{"compound": "RbMnO₄ (rubidium manganese oxide)", "space_group": "Pnma", "system": "(201) surface plane", "method": "ML-r2SCAN+U", "ionisation energy [eV]": 7.52}
{"compound": "GaBAs₂", "space_group": "I4̄2d", "system": "(102) surface plane", "method": "ML-r2SCAN+rVV10", "ionisation energy [eV]": 5.18}
{"compound": "CdZn₂S₃ (cadmium zinc sulfide)", "space_group": "Cc", "system": "(010) surface plane", "method": "ML-r2SCAN meta-GGA", "ionisation energy [eV]": 6.31}
{"compound": "Sr2Zn3Cu6Sn9S20", "space_group": "P21", "system": "(001) surface", "method": "ML-r2SCAN meta-GGA", "ionisation energy [eV]": 5.01}
{"compound": "MgSiGe₃S₁₂", "space_group": "P3₁21", "system": "(011̄2) surface plane", "method": "ML-r2SCAN+rVV10", "ionisation energy [eV]": 5.97}
{"compound": "CaCr₃Se₄ (calcium chromium selenide)", "space_group": "P1̄", "system": "(011) surface plane", "method": "ML-r2SCAN meta-GGA", "ionisation energy [eV]": 4.73}
{"compound": "Mg2PbAs2", "space_group": "Pnma", "system": "(102) surface", "method": "ML-r2SCAN+rVV10", "ionisation energy [eV]": 4.23}
{"compound": "CaCuSi₄O₁₀", "space_group": "Cc", "system": "(101̄) surface plane", "method": "ML-r2SCAN meta-GGA", "ionisation energy [eV]": 6.44}
{"compound": "Sr₄Sb₂Se", "space_group": "Pbam", "system": "(111) surface plane", "method": "ML-r2SCAN+rVV10", "ionisation energy [eV]": 2.84}
{"compound": "K₂HgGeSeS₃", "space_group": "Pc", "system": "(010) surface plane", "method": "ML-r2SCAN meta-GGA", "ionisation energy [eV]": 5.25}
{"compound": "K2ZrO3", "space_group": "C2/m", "system": "(001) surface", "method": "ML-r2SCAN meta-GGA", "ionisation energy [eV]": 2.29}
{"compound": "ScSbO₃", "space_group": "C2/c", "system": "(111̄) surface plane", "method": "ML-r2SCAN+rVV10", "ionisation energy [eV]": 5.74}
{"compound": "KAu₃Se₂ (potassium gold selenide)", "space_group": "P3̄m1", "system": "(0001) surface plane", "method": "ML-r2SCAN meta-GGA", "ionisation energy [eV]": 4.16}
{"compound": "Sr₂Ca₃Zr₂N₆ (strontium calcium zirconium nitride)", "space_group": "C2/m", "system": "(111̄) surface plane", "method": "ML-r2SCAN meta-GGA", "ionisation energy [eV]": 2.52}
{"compound": "Cs₃AsS₄", "space_group": "Pmn2₁", "system": "(010) surface plane", "method": "ML-r2SCAN meta-GGA", "ionisation energy [eV]": 4.13}
{"compound": "InMnF₆ (indium manganese fluoride)", "space_group": "R3̄", "system": "(112̄3) surface plane", "method": "ML-r2SCAN meta-GGA", "ionisation energy [eV]": 7.67}